Surrogate-model predictions

Crystal & Functional & Remark & Result \\
\hline
La(001) on MgB-ended MgB2(10−14) (aluminium diboride structure) & surrogate r2SCAN+rVV10 & this method has passed no lab check, and failed one on pairs that react & separation work 2.39 J/m^2 \\
P63/mmc TaS2(0001) on I4/mmm VNi3(001) & surrogate r2SCAN+rVV10 & - & ideal work of separation (W_sep) 2.48 J/m^2 \\
TiAl3(101)/In2Si2O7(110) interface & surrogate r2SCAN+rVV10 & this method failed a lab check: work of separation & ideal work of separation (W_sep) 2.65 J/m^2 \\
NiSb(10-10)/HfSe3(10-1) interface & surrogate r2SCAN+rVV10 & this method failed a lab check: work of separation & ideal work of separation (W_sep) 0.55 J/m^2 \\
Sn(101)/CuAl(11-2) interface & surrogate r2SCAN+rVV10 & - & ideal work of separation (W_sep) 1.69 J/m^2 \\
SrPd5(10-10)/CrB4(101) interface & surrogate r2SCAN+rVV10 & - & ideal work of separation (W_sep) 3.32 J/m^2 \\
LaCuO2(11-20)/GaS(0001) interface & surrogate r2SCAN+rVV10 & - & ideal work of separation (W_sep) 0.35 J/m^2 \\
Pm-3m TbHg(100) on I4/mmm Li2CN2(101) & surrogate r2SCAN+rVV10 & this method failed a lab check: work of separation & ideal work of separation (W_sep) 0.87 J/m^2 \\
Zr3Te(101)/VB(001) interface & surrogate r2SCAN+rVV10 & - & ideal work of separation (W_sep) 3.68 J/m^2 \\
Pt5Se4(001)/RbCaF3(100) interface & surrogate r2SCAN+rVV10 & this method failed a lab check: work of separation & ideal work of separation (W_sep) 0.42 J/m^2 \\
Ti3AlC2(0001)/ferroelectric orthorhombic ZrO2(100) interface & surrogate r2SCAN+rVV10 & this method failed a lab check: work of separation & ideal work of separation (W_sep) 3.32 J/m^2 \\
Fm-3m Cu(100) on I-42d MgSiAs2(001) & surrogate r2SCAN+rVV10 & this method failed a lab check: work of separation & ideal work of separation (W_sep) 2.07 J/m^2 \\
YOF(01-12)/cubic ZnS(111)A interface & surrogate r2SCAN+rVV10 & - & ideal work of separation (W_sep) 0.92 J/m^2 \\
Rh(110)/PtF4(100) interface & surrogate r2SCAN+rVV10 & this method failed a lab check: work of separation & ideal work of separation (W_sep) 1.85 J/m^2 \\
SrHg(100)/Al(100) interface & surrogate r2SCAN+rVV10 & - & ideal work of separation (W_sep) 1.87 J/m^2 \\
Ag3Sn(100)/LaCuO2(01-12) interface & surrogate r2SCAN+rVV10 & this method failed a lab check: work of separation & ideal work of separation (W_sep) 0.76 J/m^2 \\
VIr3(110)/Cr(110) interface & surrogate r2SCAN+rVV10 & - & ideal work of separation (W_sep) 5.54 J/m^2 \\
LaRh2(111)/Nb6C5(021) interface & surrogate r2SCAN+rVV10 & - & ideal work of separation (W_sep) 3.13 J/m^2 \\
MoN(10-10)/LaAsTe(001) interface & surrogate r2SCAN+rVV10 & this method failed a lab check: work of separation & ideal work of separation (W_sep) 1.32 J/m^2 \\
TiAl(101)/Cs2P3(001) interface & surrogate r2SCAN+rVV10 & this method failed a lab check: work of separation & ideal work of separation (W_sep) 0.42 J/m^2 \\
Fe4N(110)/YF3(010) interface & surrogate r2SCAN+rVV10 & this method failed a lab check: work of separation & ideal work of separation (W_sep) 0.58 J/m^2 \\
Zn(0001) bonded to CdF2(110) & surrogate r2SCAN+rVV10 & this method failed a lab check: a work of adhesion's change between two substrates & separation work 0.88 J/m^2 \\
Sr3As4(110)/LaP(100) interface & surrogate r2SCAN+rVV10 & - & ideal work of separation (W_sep) 0.9 J/m^2 \\
TlInSe2(211)/MgBe2N2(10-11) interface & surrogate r2SCAN+rVV10 & - & ideal work of separation (W_sep) 0.45 J/m^2 \\